Estimates, from a fitted model

Columns: ML-estimated melting temperature [K]; ML-estimated polycrystalline bulk modulus [GPa]
Co4P6S19 is 920, 26
EuPb2 is 1200, 40
ordered KLaI2.5Cl1.5 is 850, 18
CaSb2Rh is 1400, 77
NaCs2P (P63/mmc) is 780, 15
Ge6O is 830, 63
MnN2O4 is 610, 34
Ce3Al2Cu6 is 1100, 75